# Properties predicted by machine learning for real and hypothetical materials (not simulated directly)

We ran ML-r2SCAN meta-GGA on hexagonal K$_{4}$NaTaCoF$_{13}$ (P6$_{3}$/m, #176) and found that its energy offset of the next same-spin conduction band is 0.0 eV.
When orthorhombic Ba$_{2}$Cu$_{5}$Ga$_{5}$ (Amm2, #38) is calculated with ML-r2SCAN meta-GGA, the imaginary part of the interband dielectric function at 0.5 eV is 63.
When rhombohedral Co$_{3}$InSnCu$_{2}$ (R$\bar{3}$m, #166) is calculated with ML-r2SCAN meta-GGA, the widest gap in the phonon density of states is 0 1/cm.
When tetragonal Ba$_{3}$RaV$_{6}$Ir$_{2}$O$_{16}$ (I4$_{1}$/amd, #141) is calculated with ML-r²SCAN+U, the maximum atomic magnetic moment μ$_{max}$ is 1.3 μB.
When orthorhombic La$_{4}$BiNTe (Cmcm, #63) is calculated with ML-r²SCAN+rVV10, the longitudinal wave speed c$_{L}$ is 3.7 km/s.
When triclinic NiAu$_{4}$O (P$\bar{1}$, #2) is calculated with ML-r2SCAN meta-GGA, the resistivity–mean free path product along the best axis is 18 ×10⁻¹⁶ Ω m².
When LiZrF6 (P-1) is calculated with ML-r2SCAN meta-GGA, the predicted volume deformation potential of the band gap a$_{V}$ is 0.4 eV.
When monoclinic sodium magnesium hydride (C2/m, #12) is calculated with ML-r²SCAN+rVV10, the predicted smallest same-k valence-to-conduction gap with SOC is 4.3 eV.